# Machine-learning estimates for real and hypothetical materials

Compound; Symmetry; System; Method; Work function [eV]
orthorhombic Ra3Nb10Sn2O15; Amm2; (111) facet; ML-r²SCAN; 3.0
In3Ga4Ge2; P-62m; (10-10) surface; ML-r²SCAN; 4.1
tetragonal Ba2CoInSnO3; P4/nmm; (101) facet; ML-r²SCAN; 2.9
monoclinic Zr8SnC4; C2/m; (201) facet; ML-r2SCAN+rVV10; 3.7